Neural-network predictions for real and hypothetical materials (not simulated directly).

Ag₂HfSe₃ in C2/m, no. 12, (100) surface plane, from the bulk band edges; ML-r2SCAN+rVV10; ionization potential 5.29 eV
Sc₃Zn₂In₆Rh₃Au₃ in Cmcm, no. 63; ML-r2SCAN; energy of formation -0.57 eV per atom
single-layer ZrNCl/Hf(0001); ML-r2SCAN+rVV10 with HSE06 band edges (remark: this method failed a lab check); electron barrier -0.25 eV
LuZr₃Be₄Ge₃Si in P6̄m2, no. 187; ML-r2SCAN; resistivity at 300 K 17.5 μΩ cm
BaVGe in P6̄m2, no. 187, interchange of one V atom and one Ge atom, charge: 0; ML-r2SCAN; energy to exchange two nearby atoms 2.25 eV
SrTiO₃(110) (Pm3̄m)/SiC₂N₄(100) (Pn3̄m) junction; ML-r2SCAN+rVV10 (remark: this method failed a lab check); work of separation 1.43 J/m²
Zn₂PdCuH in P3̄, no. 147; ML-r2SCAN; energy of formation -0.18 eV per atom
Zr₄W₂Re₇ in R3̄m, no. 166, (011̄8) surface plane; ML-r2SCAN; surface energy 3.07 J/m²
junction between LaAlₓSc₁₋ₓO₃ (x = 0.75) and Ba₀.₅Sr₀.₅Hf₀.₂₅Ti₀.₇₅O₃, strained to AuInO₃ (001); an ML model of a dielectric-dependent hybrid + spin-orbit coupling (remark: this method failed a lab check); electron barrier from the first layer into the second -2.35 eV
Na₄OI₂(001) (I4/mmm)/ZnGa₂O₄(110) (Fd3̄m) junction, coincidence cell 3; ML-r2SCAN+rVV10 (remark: this method failed a lab check); work of separation 0.47 J/m²
LiAlW₂Mo₃N₈ in Cm, no. 8; ML-HSE06; predicted band gap 1.09 eV
Zn6Rh5Pd in Immm; ML-r2SCAN; plasma frequency 5.73 eV